Machine-learning estimates, not calculations

hexagonal TaGe2(0001)/SiO2(101) (P41212) junction by ML-predicted r²SCAN+rVV10 (remark: this method failed a lab check: work of separation) -> ideal work of separation 2.59 J m-2
Fe(110) on W5Si3(101) (W5Si3 structure) by ML-predicted r²SCAN+rVV10 (remark: this method has passed no lab check, and failed one on pairs that react) -> ideal work of separation 4.61 J m-2
Fm-3m NdTe(100) on P4/nmm NdSF(001) by ML-predicted r²SCAN+rVV10 (remark: this method failed a lab check: work of separation) -> ideal work of separation 0.84 J m-2
cubic Ta(111)/trigonal CaMg2N2(0001) junction by ML-predicted r²SCAN+rVV10 (remark: this method failed a lab check: work of separation) -> ideal work of separation 2.19 J m-2
rhombohedral Ca2PI(0001)/cubic SrS(100) junction by ML-predicted r²SCAN+rVV10 -> ideal work of separation 0.19 J m-2
tetragonal TaO2(100)/tetragonal W5Si3(100) junction by ML-predicted r²SCAN+rVV10 -> ideal work of separation 1.56 J m-2
rhombohedral LiPb(10-11)/cubic TiIr3(110) junction by ML-predicted r²SCAN+rVV10 -> ideal work of separation 3.09 J m-2
P-62m TaN(10-10) on I41/amd ScPO4(100) by ML-predicted r²SCAN+rVV10 (remark: this method failed a lab check: work of separation) -> ideal work of separation 1.35 J m-2
P6/mmm BaAg5(11-21) on I4/m Nb5Te4(100) by ML-predicted r²SCAN+rVV10 -> ideal work of separation 0.64 J m-2
hexagonal Hf5Ge3(0001)/cubic ZnS(111)A junction by ML-predicted r²SCAN+rVV10 (remark: this method failed a lab check: work of separation) -> ideal work of separation 2.32 J m-2
tetragonal MoB(001)/rhombohedral BaNiF6(10-10) junction by ML-predicted r²SCAN+rVV10 (remark: this method failed a lab check: work of separation) -> ideal work of separation 1.5 J m-2
tetragonal W5Si3(110)/cubic K2PdCl6(110) junction by ML-predicted r²SCAN+rVV10 (remark: this method failed a lab check: work of separation) -> ideal work of separation 1.62 J m-2